These calculated values have been blurred a little, so none is exact

[approximate hybrid DFT (HSE06)] monoclinic hafnia, nearest-neighbor Y_Hf–Si_Hf pair: binding energy (energy cost of separating the pair) for neutral pair from neutral constituents = 1.52 eV